Estimated by a model fitted to DFT

{"compound": "tetragonal MoO2(100)/bcc Nb(110) interface", "method": "estimated r2SCAN+rVV10", "ideal work of separation [J/m2]": 3.42}
{"compound": "orthorhombic GaO2H(100)/rhombohedral NaLuS2(10-14) interface", "method": "estimated r2SCAN+rVV10", "ideal work of separation [J/m2]": 0.43}
{"compound": "monoclinic Ni3Sn4(100)/hexagonal NiSb(10-10) interface", "method": "estimated r2SCAN+rVV10", "ideal work of separation [J/m2]": 2.48}
{"compound": "orthorhombic IrGe(011)/fcc Pt(100) interface", "method": "estimated r2SCAN+rVV10", "ideal work of separation [J/m2]": 3.51}
{"compound": "pyrite-type PdSb2(111)/hexagonal ZrB2(10-11) interface", "method": "estimated r2SCAN+rVV10", "ideal work of separation [J/m2]": 2.75}
{"compound": "hexagonal LaZn5(0001)/rhombohedral LaAlO3(10-11) interface", "method": "estimated r2SCAN+rVV10", "remark": "this method failed a lab check: work of separation", "ideal work of separation [J/m2]": 1.29}
{"compound": "cubic PbTe(100)/trigonal MgBr2(0001) interface", "method": "estimated r2SCAN+rVV10", "ideal work of separation [J/m2]": 0.21}
{"compound": "orthorhombic Au2O3(100)/fluorite CaF2(111) interface", "method": "estimated r2SCAN+rVV10", "ideal work of separation [J/m2]": 0.42}
{"compound": "rhombohedral Al4C3(0001)/trigonal ZrSe2(0001) interface", "method": "estimated r2SCAN+rVV10", "ideal work of separation [J/m2]": 0.44}
{"compound": "Cmcm ZrGe2(010) on R-3 ZnTiO3(0001)", "method": "estimated r2SCAN+rVV10", "remark": "this method failed a lab check: work of separation", "ideal work of separation [J/m2]": 1.41}
{"compound": "orthorhombic V3B4(112)/tetragonal Hf2Ge(101) interface", "method": "estimated r2SCAN+rVV10", "ideal work of separation [J/m2]": 3.98}
{"compound": "tetragonal Nb5Te4(110)/cubic Cu3VS4(110) interface", "method": "estimated r2SCAN+rVV10", "remark": "this method failed a lab check: work of separation", "ideal work of separation [J/m2]": 0.91}